Machine-learning estimates, not calculations

rhombohedral PtTe(0001) with an antifluorite Rh2P(110) overlayer / estimated r2SCAN+rVV10 / work of separation 1.5 J/m²
monoclinic InTaO4(110) with a hexagonal TiB2(0001) overlayer / estimated r2SCAN+rVV10 (remark: this method failed a lab check: work of separation) / work of separation 3.4 J/m²
cubic GaAs(110) with a C15 PrPt2(111) overlayer / estimated r2SCAN+rVV10 (remark: this method failed a lab check: work of separation) / work of separation 2 J/m²
tetragonal TiAlN2(110) [rock salt (100)] with a tetragonal NbRu(101) overlayer / estimated r2SCAN+rVV10 / work of separation 3.2 J/m²